crystal & symmetry & case & theory & remark & result \\
\hline
BaBeFO$_4$P & P2$_1$/c & Ba-on-O antisite (BaO) & ML-DD-RSH-CAM & further charges may be stable & transition level above valence band (+1/0) 6.63 eV \\
C$_{18}$LiNb$_{10}$ & P2$_1$/c & - & ML-DFT (r2SCAN) & - & predicted band gap 0.00 eV \\
amorphous La47Pt35Hf18 oxide & - & - & ML-r²SCAN+rVV10 & a learned potential made the glass & Young's modulus 82 GPa \\
Co$_2$Sc$_3$Ti & Cmcm & - & ML-DFT (r2SCAN) & - & bulk modulus 87 GPa \\
ordered Sn$_{0.75}$Ge$_{0.25}$Se & Pm & As-on-Se substitution (AsSe) & ML-hybrid DFT (HSE06) & further charges may be stable & transition level above valence band (+1/0) 0.01 eV \\
a-SiO$_2$/a-HfO$_2$ heterostructure with a ternary oxide interlayer of 50 cation% Dy and 50 cation% Pa & - & - & ML-DFT (r2SCAN) & a learned potential made the glass; this method failed a lab check; the HfO2 is largely crystalline & threshold shift -0.183 V \\
Fe$_6$MnO$_{16}$W$_3$ & P-1 & - & ML-hybrid DFT (HSE06) & - & electronic permittivity 5.29 \\
CrGaO$_6$V$_2$ & P1 & - & ML-r²SCAN+U & without LO-TO splitting & highest zone-center phonon frequency 680 cm-1 \\